# Surrogate-model predictions for materials that may not exist (not calculations)

| compound | symmetry | system | functional | result |
|---|---|---|---|---|
| monoclinic KSi8As3 | P21/m, monoclinic | at 300 kelvin | ML-DFT (r2SCAN) | lattice thermal conductivity κl in the absence of isotopic disorder 5 W/m·K |
| tetragonal Li2ZnSnSe4 | I-4, tetragonal | at 300 kelvin | ML-r2SCAN+rVV10 | lattice thermal conductivity κl in the absence of isotopic disorder 7 W/m·K |
| monoclinic Cs2InPu3O12 | C2/m, monoclinic | at 300 kelvin | ML-r2SCAN+U | lattice thermal conductivity κl in the absence of isotopic disorder 2.1 W/m·K |
| V3SiBi9O23 | P-1 | temperature: 300 | ML-DFT (r2SCAN) | directionally averaged lattice thermal conductivity κl at 300 K for a monoisotopic composition (Peierls–Boltzmann equation, r2SCAN) 0.8 W/m·K |